Predictions of a model fitted to DFT for possibly hypothetical materials (not first-principles results)

ML-DFT (r2SCAN) run on Sr2Au2AsP in P-6m2 finished: free-carrier plasma frequency = 1.07 eV
ML-DFT (r2SCAN) run on LiRaYO3 in Cmcm finished: formation energy per atom = -2.98 eV atom⁻¹
ML-r2SCAN+rVV10 run on K₂Zr(C₂O₄)₃·2H₂O in C2/c finished: effective mass of electrons = 6.7 m_e
ML-DFT (r2SCAN) run on amorphous Si51In44Ti5 oxynitride with 28% N (remark: a learned potential made the glass) finished: E_form = -2.05 eV atom⁻¹
ML-DFT (r2SCAN) run on Y₁₂Sb₆P₃H₂F in C2/m finished: formation energy per atom = -1.50 eV atom⁻¹
an ML model of the study of a defect (r2SCAN, against HSE06's band edges) run on Al₃LuSrO₇ in Cmm2, hydrogen at an interstitial site (remark: further charges may be stable) finished: formation energy of the defect with the Fermi level at mid-gap, under growth conditions that favour it = 0.93 eV
ML-r2SCAN+rVV10 run on Tl₅SbPbBr₁₂ in Pnnm finished: formation energy per atom = -0.88 eV atom⁻¹
ML-HSE06 + SOC run on junction between InₓGa₁₋ₓAs (x = 0.5) and In₀.₁₈₇₅Al₀.₈₁₂₅As₀.₅₆₂₅P₀.₄₃₇₅ on a (001) GaAs substrate (remark: this method failed a lab check) finished: E_v(first layer) - E_v(second layer) = 0.80 eV
ML-HSE06, on the structure from r2SCAN+U run on GaFe₂In₃O₉ in Cc finished: high-frequency dielectric constant = 4.45
ML-r2SCAN+U+rVV10 run on MnPbI₄ in Cmcm finished: formation energy per atom = -0.76 eV atom⁻¹
ML-DFT (r2SCAN) run on CuSr₂Ge₃ in Fmmm, (101)-oriented surface finished: oxygen adsorption energy calculated with the r²SCAN functional = -1.08 eV
ML-DFT (r2SCAN) run on IrRhMg₄Si₂ in P6̄m2 finished: free-carrier plasma frequency = 5.14 eV
ML-DFT (r2SCAN) run on manganese in P4₁32, single gold impurity atom finished: dissolution energy from the elemental solute = -0.27 eV
ML-DFT (r2SCAN) run on GdSi in contact with GaSb(110) finished: interfacial energy = 0.00 J m-2
ML-r2SCAN+rVV10 with HSE06 band edges run on film of orthorhombic Ta₅B₆(010) on tetragonal Rb₂HgO₂(001) (remark: this method failed a lab check) finished: n-type SBH = 2.29 eV
ML-r2SCAN+rVV10 run on orthorhombic TiGe₂(010)/cubic SrO(100) interface, lattice match 2 (remark: this method failed a lab check) finished: interface separation energy = 0.66 J m-2
ML-r2SCAN+rVV10 run on BL BOBr (remark: this method failed a lab check) finished: separation work = 0.184 J m-2
ML-HSE06 + SOC run on In0.125Al0.3125Ga0.5625N/In0.375Al0.1875Ga0.4375N on GaN(0001) (remark: this method failed a lab check) finished: E_c(second layer) - E_c(first layer) = -0.72 eV
ML-r2SCAN+rVV10 with HSE06 band edges run on Sr(111) coating on rock salt-structured KCl(110) finished: n-type SBH = 0.96 eV
ML-r2SCAN+rVV10 run on a-Sb₂₁Se₅₅Te₂₄ (remark: a learned potential made the glass) finished: ρ = 5.22 g/cm³
ML-r2SCAN+rVV10 with HSE06 band edges run on Cu(111) on BeO(10−10) (wurtzite structure) finished: n-type SBH = 5.34 eV
ML-DFT (r2SCAN) run on Y2In2Ga in Immm, (001) surface finished: work function = 2.81 eV
ML-hybrid DFT (HSE06) run on BaHfSbAsO8 in C2/c finished: high-frequency dielectric constant = 3.23
ML-hybrid DFT (HSE06) run on In₂Tl₂P₂Se₆ in P2₁/c finished: high-frequency dielectric constant = 7.66
ML-r2SCAN+U run on LaNiO3 in I-4 finished: hole effective mass = 0.64 m_e
ML-r2SCAN with HSE06's shift run on a-Sb₄₈In₁₂Mg₄S₃₆ (remark: a learned potential made the glass; this method failed a lab check) finished: predicted optical band gap E_g from the Tauc plot = 0.46 eV
ML-r2SCAN with HSE06 band edges run on Ga₂ZnGeAs₄ in I4̄, zinc on the gallium site (remark: further charges may be stable) finished: (+/0) defect level above the top of the valence band = 0.01 eV
ML-DFT (r2SCAN) run on CuY₃SbS₇ in P6₃ finished: static relative permittivity = 20.9
an ML model of a dielectric-dependent hybrid + SOC run on junction between Ba₀.₅Pb₀.₅Sn₀.₇₅Ti₀.₂₅O₃ and KₓAg₁₋ₓNbO₃ (x = 0.5) on a (001) PrScO₃ substrate (remark: this method failed a lab check) finished: E_c(second layer) - E_c(first layer) = -1.28 eV
ML-r2SCAN+rVV10 with HSE06 band edges run on rhombohedral CaCO₃(101̄4)/tetragonal CuGaSe₂(101) heterointerface finished: E_v(film) - E_v(substrate) = -2.91 eV
ML-r2SCAN+rVV10 run on RhIrSr₄ in P4₂/n finished: bulk elastic modulus = 31.5 GPa
ML-r2SCAN+rVV10 run on cubic SrTiO₃(100)/tetragonal Bi₂O₂Se(103) interface (remark: this method failed a lab check) finished: interface separation energy = 1.27 J m-2